A fitted model's guesses for possibly hypothetical materials:

## monoclinic NaSr2AlP3 (#12), magnesium-for-aluminum substitution
ML-r2SCAN+rVV10 with HSE06 band edges results
remark: further charges may be stable
transition level ε(1−/0) measured from the VBM: 0.16 eV

## Si7SnW3O25 (Pa-3)
ML-r2SCAN+rVV10 results
incompressibility: 79 GPa

## trigonal BaBPO5 (#152)
ML-r2SCAN results
mh*: 2.05 m₀

## Mg2Mo3O8 (P63mc), Nb on Mo's site
ML-r2SCAN with HSE06 band edges results
remark: further charges may be stable
transition level ε(0/1+) measured from the VBM: 0.93 eV